Calculated results with some random noise added

Within approximate HSE06, Al on Hf's site next to a vacancy of O in monoclinic HfO2 is found to have a binding energy of the pair in charge state -1 of -0.04 eV.
The Be_Ga-Sn_Ga pair in wurtzite GaN was studied in approximate HSE06, where its binding energy with the Fermi level at mid-gap equals 0.67 eV.